Neural-network predictions for real and hypothetical materials:

When K<sub>2</sub>U<sub>2</sub>TiS<sub>6</sub> (C2/m) is calculated with ML-r²SCAN+rVV10, the ΔE<sub>f</sub> is -1.74 eV/atom.